The following values are all machine-learning estimates of the named functional's results, rather than calculations or measurements. Some random noise has been added.

For a complex of Y replacing Si and Re replacing Ge in zinc-blende SiGe (an ordered alloy), the ML-predicted HSE06 hybrid DFT binding energy of the complex (neutral pair from neutral constituents, positive means attraction) is 1.8 eV.
If you need the segregation energy (best interface site versus semiconductor bulk, negative values favour pile-up) for Si at a site normally held by Ge at an interface site in the NiSi$_2$ (fluorite type)/Ge(111) stack (remark: an idealized interface), ML-predicted r2SCAN meta-GGA gives about -0.3 eV.
The ML-predicted HSE06 hybrid DFT data give the binding energy (neutral pair from neutral constituents, energy released on pairing) for a complex of C on the Ge site and a Zn interstitial defect in zinc blende Si<sub>0.5</sub>Ge<sub>0.5</sub> (F-43m, ordered alloy structure) as about 0.9 eV.
For the Tl(0001)/V-terminated VB$_2$(0001) boundary decorated with C at 0.86 monolayer coverage (remark: not checked against measurements), we find the ML-predicted r2SCAN meta-GGA interfacial work of separation to be 1.3 J m-2.
The work of separation after relaxation that ML-predicted r2SCAN meta-GGA assigns to Rh(111) bonded to O-terminated PdCoO$_2$(0001) with 1.0e15 atoms/cm² of S in between (remark: not checked against measurements) is about 0.0 J m-2.
Property: binding energy (positive if they attract) (between neutral defects); system: the Ag_Ge-O_i complex in zinc blende SiGe (compositionally ordered alloy); ML-predicted HSE06 hybrid DFT value: 0.8 eV.
This section concerns the Pb(001)/RhSi(110) junction incorporating H at a coverage of 1.44 ML (remark: not checked against measurements), whose relaxed work of adhesion in ML-predicted r2SCAN meta-GGA is 0.1 J m-2.
For the interstitial detachment energy (cost of moving the added interstitial far from the cluster, all species neutral) of an interstitial Pt atom attached to the vacancy-dopant cluster Be4V in diamond-cubic Ge (Fd-3m), ML-predicted HSE06 hybrid DFT yields about 3.3 eV.
Based on ML-predicted HSE06 hybrid DFT, the E_b (positive = bound) for neutral defects for the Cr–Zr complex (Cr_B–Zr_B) in zincblende boron arsenide is estimated at 1.0 eV.
The E_b (neutral pair from neutral constituents, positive if bound) that ML-predicted HSE06 hybrid DFT assigns to Se on Ge's site next to interstitial Li in diamond-cubic Ge (Fd-3m) is 0.6 eV.
Estimated work of separation (relaxed separated slabs minus the joined interface, per unit area, with the impurity on its preferred side) for a layer of V(110) on a substrate of NiSi$_2$(110) with 9.8e14 B atoms per square centimetre sandwiched between them (remark: not checked against measurements) (ML-predicted r2SCAN meta-GGA): about 3.3 J m-2.
At the ML-predicted r2SCAN+rVV10 level, the relaxed work of separation (impurity left on the energetically preferred surface) for CuPd(110) on α-cristobalite-structured SiO$_2$(111) with 7.6e14 atoms/cm² of N trapped beneath the film (remark: this method failed a lab check: a work of adhesion's change between two substrates) is 0.9 J m-2.
Here the interfacial dopant segregation energy for an interstitial Co atom at the boundary between SiGe(001) and a film of Hf$_2$Si (remark: an idealized interface) is given by ML-predicted r2SCAN meta-GGA as about -2.4 eV.
